Learned estimates of DFT results (not calculations).

According to ML-r²SCAN+U and HSE06, MgV2O2F6 (space group P1, No. 1) has an ion-clamped dielectric constant of 2.6.
According to ML-DFT (r2SCAN), Al7BN8 (space group P-43m) has an ion-clamped dielectric constant of 4.4.
According to ML-DFT (r2SCAN), SrSb6W6I2O39 (space group P21/m, No. 11) has an ion-clamped dielectric constant (r²SCAN) of 4.5.
According to ML-hybrid DFT (HSE06), C9H10N4O (space group P-1, No. 2) has an ion-clamped dielectric constant of 2.9.
According to ML-hybrid DFT (HSE06), Cs15Ta3Nb2Se20 (space group P-1, No. 2) has an ion-clamped dielectric constant of 3.9.
At the ML-hybrid DFT (HSE06) level, YNa2ScO4 (space group P-3m1) shows an ion-clamped dielectric constant of 3.3.
At the ML-hybrid DFT (HSE06) level, Pb6Cu2S7 (space group P42/nmc, No. 137) shows an ion-clamped dielectric constant of 12.
At the ML-r²SCAN and r²SCAN+rVV10 level, SnCdS2 (space group Pmc21, No. 26) shows an ion-clamped dielectric constant of 8.
According to ML-hybrid DFT (HSE06), ScAl3N4 (space group Cm, No. 8) has an ion-clamped dielectric constant of 4.6.
At the ML-hybrid DFT (HSE06) level, Sn2GeS4 (space group P21/c, No. 14) shows an ion-clamped dielectric constant of 7.3.
According to ML-DFT (r2SCAN), IrIS (space group P213, No. 198) has an ion-clamped dielectric constant of 12.
According to ML-DFT (r2SCAN), Sr3SnO (space group Pnma, No. 62) has an ion-clamped dielectric constant (r²SCAN) of 12.
According to ML-hybrid DFT (HSE06), GaTi2V2Se8 (space group P-1) has an ion-clamped dielectric constant of 12.
According to ML-DFT (r2SCAN), GeBN2Cl (space group Cmcm, No. 63) has an ion-clamped dielectric constant of 3.6.
At the ML-r²SCAN+U and HSE06 level, HoAu3(CO3)4 (space group R32, No. 155) shows an ion-clamped dielectric constant of 3.2.
According to ML-r²SCAN and r²SCAN+rVV10, Sr3SiP4 (space group Pnma, No. 62) has an ion-clamped dielectric constant of 9.
According to ML-hybrid DFT (HSE06), Sr4In2Se2S5 (space group P21, No. 4) has an ion-clamped dielectric constant of 5.0.
At the ML-DFT (r2SCAN) level, SiPSe (space group C2, No. 5) shows an ion-clamped dielectric constant (r²SCAN) of 6.8.
According to ML-DFT (r2SCAN), C2H6N4O4PRb (space group Fdd2, No. 43) has an ion-clamped dielectric constant of 2.5.
At the ML-r²SCAN and r²SCAN+rVV10 level, ScInBr6 (space group Pba2, No. 32) shows an ion-clamped dielectric constant of 3.8.
According to ML-hybrid DFT (HSE06), Sr2YAg5Se6 (space group C2/m) has an ion-clamped dielectric constant of 6.8.
According to ML-DFT (r2SCAN), Cd5Tl2In12Sn5As4P20 (space group I-42m, No. 121) has an ion-clamped dielectric constant (r²SCAN) of 12.
According to ML-hybrid DFT (HSE06), BaMoF6 (space group P-1, No. 2) has an ion-clamped dielectric constant of 2.5.
At the ML-HSE06, on the structure from r²SCAN level, SrFeNbO5 (space group R3c, No. 161) shows an ion-clamped dielectric constant of 4.8.
According to ML-hybrid DFT (HSE06), Ba5Ta4O15 (space group P-3m1, No. 164) has an ion-clamped dielectric constant of 4.2.
According to ML-hybrid DFT (HSE06), CaZr(PO4)2 (space group C2/m, No. 12) has an ion-clamped dielectric constant of 2.9.
According to ML-HSE06, on the structure from r²SCANh, B2O2S (space group C2, No. 5) has a high-frequency dielectric constant (HSE06) of 3.0.
At the ML-DFT (r2SCAN) level, MgB4O7 (space group Cmcm, No. 63) shows an ion-clamped dielectric constant of 2.9.
At the ML-r²SCAN and HSE06 level, IrPTe (space group Fdd2, No. 43) shows an ion-clamped dielectric constant of 15.
At the ML-DFT (r2SCAN) level, FrLi2SnIF8 (space group I-4m2, No. 119) shows an ion-clamped dielectric constant of 2.2.
According to ML-DFT (r2SCAN), In3AlF6 (space group Fmmm, No. 69) has an ion-clamped dielectric constant of 4.8.
At the ML-DFT (r2SCAN) level, Cd7GaTe2PSe5 (space group P63/mmc, No. 194) shows an ion-clamped dielectric constant (r²SCAN) of 7.6.